Surrogate-model predictions

We ran ML-estimated r2SCAN+rVV10 on Ni(111)/Ag2O3(010) (remark: this method failed a lab check: work of separation) and found that its W_sep is 4.85 J/m^2.
When ErAs(100)/Re(10-10) is calculated with ML-estimated r2SCAN+rVV10, the W_sep is 2.77 J/m^2.
When Cmcm SrSn(111) on Fd-3m Si(110) is calculated with ML-estimated r2SCAN+rVV10 (remark: this method failed a lab check: work of separation), the W_sep is 1.6 J/m^2.
We ran ML-estimated r2SCAN+rVV10 on P-6m2 WC(11-20) on P6/mmm YCu5(0001) and found that its W_sep is 3.91 J/m^2.
We ran ML-estimated r2SCAN+rVV10 on LaH2(111)/In(001) and found that its W_sep is 1.37 J/m^2.
When BaAg5(0001)/PtTe(0001) is calculated with ML-estimated r2SCAN+rVV10, the W_sep is 1.14 J/m^2.
When I-42m Cu2CdSiTe4(001) on Fm-3m Cs2GeF6(110) is calculated with ML-estimated r2SCAN+rVV10, the W_sep is 0.19 J/m^2.
We ran ML-estimated r2SCAN+rVV10 on I-4 Ti3Ge(110) on P3121 BeF2(10-10) (remark: this method failed a lab check: work of separation) and found that its W_sep is 1.11 J/m^2.
When YMg(100)/δ-NbN(100) is calculated with ML-estimated r2SCAN+rVV10, the W_sep is 2.28 J/m^2.
When Pt(111)/SrZnO2(100) is calculated with ML-estimated r2SCAN+rVV10 (remark: this method failed a lab check: work of separation), the W_sep is 1.24 J/m^2.
When F-43m YNiBi(110) on R-3m NaInS2(10-14) is calculated with ML-estimated r2SCAN+rVV10, the W_sep is 1.01 J/m^2.
When Mo3Si(111)/MgI2(0001) is calculated with ML-estimated r2SCAN+rVV10 (remark: this method failed a lab check: work of separation), the W_sep is 0.79 J/m^2.